{"compound": "Ba2Sr2AsPH2", "space_group": "P21/m, No. 11", "method": "ML-r2SCAN", "high-frequency dielectric constant ε∞ (r2SCAN)": 6.56}
{"compound": "Cs2NaInF6", "space_group": "Fm-3m", "method": "ML-HSE06", "ε∞": 2.19}
{"compound": "Cs2Hg2S3", "space_group": "Amm2, No. 38", "method": "ML-r²SCAN and r²SCAN+rVV10", "ε∞": 4.17}
{"compound": "Mg2Zn3Ga4Sb3F33", "space_group": "P1", "method": "ML-HSE06", "ε∞": 2.27}